Machine-learning estimates for possibly hypothetical materials (not calculations):

| Compound | Symmetry | Functional | Result |
|---|---|---|---|
| SnGa2Ag | C2/c, no. 15 | ML-r²SCAN | elastic constant (C44) 18 GPa |
| MgRh4Sn2 | R-3m | ML-r²SCAN | reflectance (650 nm) 55 % |